Estimates, from a fitted model

For each compound: ML-estimated highest Γ-point phonon frequency [cm^-1]; ML-estimated bulk modulus B [GPa]; ML-estimated melting point [kelvins]; ML-estimated Debye characteristic temperature [kelvin]
Sb$_{2}$W | 233, 128, 1536, 280
NiV$_{2}$N$_{4}$ (Fd-3m, no. 227) | 797, 198, 1560, 590
Na$_{3}$CoGeAs$_{3}$F$_{24}$ | 763, 20.7, 588, 260
NaLuSe1.9S0.1 | 217, 44.6, 1722, 240
Rb$_{8}$Na$_{3}$In$_{3}$HgF$_{22}$ | 509, 41.6, 1123, 280
Pd$_{3}$P$_{2}$O$_{8}$ (Cmce, no. 64) | 1126, 43.9, 1121, 300
AlAs0.29P0.71 | 444, 85, 2200, 480
Li$_{2}$Mn$_{2}$ | 319, 36.6, 903, 330
ZnBeAs4Ge2 | 519, 73, 1221, 370
NaMgAs$_{0.56}$N$_{0.44}$ | 441, 52, 1277, 430
K2Cu(SO4)2 | 1239, 30.8, 886, 310
Gd2Te4SeO14 | 839, 56, 1118, 270
LiBr$_{0.32}$Cl$_{0.68}$ | 228, 32.0, 829, 340
Ca$_{6}$Y$_{3}$V$_{3}$SiO$_{20}$ | 908, 104, 1800, 500
CoAuC$_{2}$ | 1207, 170, 1323, 350
Gd3AlO (Pm-3m) | 351, 83, 1841, 270
Cs₃MnH₅ | 1081, 11.4, 696, 170
Sm0.3TiFeBi0.7PbO6 | 720, 105, 1357, 340
Ga$_{2}$Hf$_{7}$Pd$_{6}$ | 211, 153, 1700, 220
AsH$_{4}$IS$_{4}$ (I4$_{1}$/a, no. 88) | 1998, 10.5, 421, 170
Ho2Mo2Se7 (Fd-3m) | 291, 72, 1592, 240
CaZn3Si2H6O11 | 2379, 72, 1062, 440
Li$_{2}$Tb$_{2}$Ti$_{3}$O$_{10}$ | 837, 148, 1812, 550
Zr$_{3}$Rh | 224, 113, 1541, 210
KAlTe$_{2}$ | 334, 20.0, 1122, 170
CaIr$_{0.8}$Pt$_{0.2}$O$_{3}$ | 686, 167, 1672, 380
RbErAs$_{4}$O$_{12}$ | 979, 53, 1283, 340
NaAlSe3 | 398, 20.8, 786, 190
OsFeC$_{2}$ | 813, 280, 1760, 440
GdCu$_{2.85}$Ag$_{0.15}$B$_{0.44}$ | 407, 107, 1226, 270
Cu$_{2}$SeS$_{3}$ | 418, 78, 879, 320
YScNbSi2Ge | 408, 113, 1954, 450